Neural-network predictions for real and hypothetical materials (not first-principles results):

Zr2Al3GaO2 in P-31m, trigonal by ML-r2SCAN+rVV10 → bulk modulus B 127 GPa
NaLa16Cu15Al32 in I-42m by ML-r2SCAN+rVV10 → bulk modulus B 78 GPa